Approximate values from a learned model for materials that may not exist (not calculations)

compound & symmetry & case & method & remark & result \\
\hline
C₂DySi₂(105) slab & I4/mmm & - & ML-DFT (r2SCAN) & - & workfunction 3.57 eV \\
Ni$_3$CoY$_2$ & R$\bar{3}$m & - & ML-DFT (r2SCAN) & - & plasma frequency ω$_p$ 3.12 eV \\
NiSr8 & Cmcm & (010) surface & ML-DFT-PBEsol & - & workfunction 2.60 eV \\
SbScSe$_3$ & P2$_1$/m & Sb-on-Sc antisite (Sb$_{Sc}$) & ML-hybrid DFT (HSE06) & further charges may be stable & (0/1+) thermodynamic transition level above the valence band edge 0.01 eV \\
Be$_2$Li$_6$HCl$_9$ & Cc & - & ML-DFT (r2SCAN) & - & hole mass 10.9 m_e \\
Ga2TeSe2 & I41md & at 300 K & ML-r2SCAN+rVV10 & - & k$_L$ (no isotope scattering) 3.16 W m-1 K-1 \\
Ga$_3$Ge & P6$_3$/mmc & (0001) surface & ML-DFT-PBEsol & - & specific surface energy 0.48 J m⁻² \\
amorphous silicon zirconium phosphorus oxide (Zr/(Si+Zr+P) = 0.13, P/(Si+Zr+P) = 0.1) & - & - & ML-r2SCAN with HSE06's shift & a learned potential made the glass; this method failed a lab check & predicted Tauc gap 6.17 eV \\